Surrogate-model predictions

* baddeleyite-type HfO2, nitrogen substituting for oxygen next to a missing hafnium atom: ML-HSE06 (remark: shallow levels aren't counted) thermodynamic charge transition level (-3/-5) from the valence band 3.26 eV